Machine-learning estimates, not calculations

compound & symmetry & system & method & result \\
\hline
fluorite-type calcium difluoride & - & vanadium diffusing interstitially, 5+ charge state & ML-r²SCAN & migration barrier 2.37 eV \\
fcc Ag & - & Be on the Ag site paired with a Ag vacancy & ML-predicted r2SCAN & hopping barrier for long-range diffusion 0.48 eV \\
Sc2O3 & Ia-3 & La on Sc moving with a neighbouring V_Sc with charge -3, bixbyite & ML-r2SCAN & migration energy 2.97 eV \\
Y3Al5O12 & - & interstitial As in the +3 charge state, garnet & surrogate r2SCAN & diffusion barrier 1.21 eV \\
4H-SiC & - & +5 state of the Ta interstitial & surrogate r2SCAN & migration barrier 2.05 eV \\
CdTe & - & Zr_Cd-V_Cd pair in the 0 charge state, zinc-blende & ML-predicted r2SCAN & rate-limiting migration barrier 1.34 eV \\
bixbyite Y2O3 & - & Mn_int carrying total charge +1 & surrogate r2SCAN & migration energy 0.77 eV \\
C & - & Fe_int^0, diamond-cubic & surrogate HSE06 & energy barrier for diffusion (excluding formation) 1.92 eV \\
Si3N4 & P63/m & vanadium migration by the interstitial mechanism, β-phase, charge +1 & ML-estimated HSE06 & migration barrier 0.58 eV \\
hexagonal La2O3 & - & vacancy-assisted As on O sites (with V_O) with charge -1 & estimated r2SCAN & migration enthalpy 2.77 eV \\
LiTaO3 & R3c & H migration by the interstitial mechanism, rhombohedral, charge -1 & estimated r2SCAN & migration barrier 0.92 eV \\
Ge & Fd-3m & Hf_i, q = +2, diamond-cubic & ML-predicted r2SCAN & long-range migration barrier 1.46 eV \\
SiO2 & P3221 & diffusing Te interstitials in the +1 charge state, α-quartz & ML-HSE06 & long-range migration barrier 0.55 eV \\
BeO & P63mc & mobile interstitial Sb in charge state -1, wurtzite & ML-predicted r2SCAN & energy barrier for diffusion (excluding formation) 1.3 eV \\
ZrO2 & P21/c & Ga_O–V_O complex, q = -1, monoclinic & ML-predicted r2SCAN & long-range migration barrier 2.84 eV \\
WSe2 & - & B in interstitial configuration carrying total charge +1, bulk 2H & ML-estimated HSE06 & migration barrier 1.16 eV \\
MgO & Fm-3m & Ge on interstitial sites with charge +4, rock-salt & ML-estimated r2SCAN & diffusion barrier 2.44 eV \\
HfSiO4 & I41/amd & Mo interstitial in the +4 charge state, zircon-type & ML-r2SCAN & kinetic barrier to long-range diffusion 1.17 eV \\
Cu2O & Pn-3m & mobile interstitial Ag [+2], cuprite & ML-estimated r2SCAN & rate-limiting migration barrier 0.44 eV \\
orthorhombic YF3 & - & interstitial As in charge state -1 & ML-r2SCAN & activation energy for migration 0.63 eV \\
Ga2O3 & C2/m & Pd atom at an interstitial site in charge state +2, β-phase & estimated HSE06 & migration barrier 0.84 eV \\
AlN & P63mc & +3 state of Fe(i), wurtzite & ML-HSE06 & diffusion barrier 2.05 eV \\
zinc-blende ZnSe & - & I atom at an interstitial site in the +1 charge state & ML-estimated HSE06 & hopping barrier for long-range diffusion 0.75 eV \\
AlAs & F-43m & Cl migration by the vacancy mechanism, zinc-blende, on As's site, paired with a vacancy of As, charge +3 & ML-predicted r2SCAN & long-range migration barrier 2.37 eV \\
ZnTe & F-43m & vacancy-mediated Hf diffusion, zinc-blende, on Zn's site, paired with a vacancy of Zn, charge 0 & estimated r2SCAN & diffusion barrier 1.44 eV \\
ZrN & Fm-3m & Cl on the Zr site paired with a Zr vacancy, rock-salt & ML-r2SCAN & kinetic barrier to long-range diffusion 3.28 eV \\
GaP & F-43m & Zr migration by the interstitial mechanism, zinc-blende, charge +1 & estimated r2SCAN & hopping barrier for long-range diffusion 1.9 eV \\
InP & F-43m & -3 state of substitutional Al on the In sublattice diffusing with a In vacancy, zinc-blende & surrogate r2SCAN & diffusion barrier 2.26 eV \\
TiO2 & - & interstitial Re atom with charge +2, rutile & estimated r2SCAN & energy barrier for diffusion (excluding formation) 2.13 eV \\
fcc Au & - & Zn_Au–V_Au pair & surrogate r2SCAN & diffusion barrier 0.56 eV \\
bulk hexagonal BN & - & Co interstitial in the -1 charge state & ML-predicted r2SCAN & hopping barrier for long-range diffusion 0.22 eV \\
GeO2 & P42/mnm & vacancy-mediated W diffusion, rutile, on Ge's site, paired with a vacancy of Ge, charge -2 & surrogate r2SCAN & migration barrier 3.31 eV \\